Estimated by a model fitted to DFT

compound  method  remark  work of separation [J/m²]
film of Ti2InN(0001) [P63/mmc] on ZrSi2(010) [Cmcm]  ML-predicted r2SCAN+rVV10  -  5.32
film of Nb3Au(100) [Pm-3n] on AlInN2(110) [Pmc21] [wurtzite (10-10)]  ML-predicted r2SCAN+rVV10  this method failed a lab check: work of separation  3.31
I4/mmm Pt2Si(112) on Pnnm PtGe2(010)  ML-predicted r2SCAN+rVV10  -  2.41
film of YGe3(010) [Cmcm] on ScGe(010) [Cmcm]  ML-predicted r2SCAN+rVV10  -  2.72
film of W(100) [Im-3m] on NiSb(10-10) [P63/mmc]  ML-predicted r2SCAN+rVV10  -  3.32
film of InGaN2(010) [Pmc21] [wurtzite (10-10)] on MgGeN2(010) [Pna21]  ML-predicted r2SCAN+rVV10  -  1.7
film of InF3(0001) [R-3c] on SrCl2(111) [Fm-3m]  ML-predicted r2SCAN+rVV10  -  0.38
film of BiVO4(010) [Pbcn] on AlInN2(110) [Pmc21] [wurtzite (10-10)]  ML-predicted r2SCAN+rVV10  -  1.34
film of PrHg(110) [Pm-3m] on TiTe2(0001) [P-3m1]  ML-predicted r2SCAN+rVV10  -  1.29
film of FeSn(20-21) [P6/mmm] on PdCoO2(01-12) [R-3m]  ML-predicted r2SCAN+rVV10  -  1.93
film of PrNbO4(22-1) [C2/c] on MgAl2Se4(0001) [R-3m]  ML-predicted r2SCAN+rVV10  -  0.42
film of Li3N(10-10) [P6/mmm] on SrMoO4(112) [I41/a]  ML-predicted r2SCAN+rVV10  -  0.72
film of Zr(10-10) [P63/mmc] on BAs(110) [F-43m]  ML-predicted r2SCAN+rVV10  this method failed a lab check: work of separation  2.93
CuAu(101) bonded to AlN(11−20) (wurtzite type)  ML-predicted r2SCAN+rVV10  this method failed its lab check  1.75
film of CrB(111) [Cmcm] on LaNbO4(110) [C2/c]  ML-predicted r2SCAN+rVV10  this method failed a lab check: work of separation  0.87
film of Sm(0001) [P63/mmc] on Ta3AlC2(0001) [P63/mmc]  ML-predicted r2SCAN+rVV10  -  3.55
film of NbP(103) [I41md] on Nb3B4(101) [Immm]  ML-predicted r2SCAN+rVV10  -  4.3
film of Pd(110) [Fm-3m] on InI(010) [Cmcm]  ML-predicted r2SCAN+rVV10  this method failed a lab check: work of separation  1.95
Fm-3m CaF2(110) on Fm-3m NaCl(110)  ML-predicted r2SCAN+rVV10  -  0.77
film of BaTiO3(110) [P4mm] on PbTiO3(100) [P4mm]  ML-predicted r2SCAN+rVV10  -  1.58
film of Mo(100) [Im-3m] on Ti5Si3(10-10) [P63/mcm]  ML-predicted r2SCAN+rVV10  -  5.03
Pm-3m HoHg(110) on Pm-3m PrB6(111)  ML-predicted r2SCAN+rVV10  -  2.09
film of Sr(10-10) [P63/mmc] on GeO2(100) [P42/mnm]  ML-predicted r2SCAN+rVV10  this method failed a lab check: work of separation  2.41
film of LiTl(110) [Pm-3m] on Ni2Ge(100) [Pnma]  ML-predicted r2SCAN+rVV10  -  1.82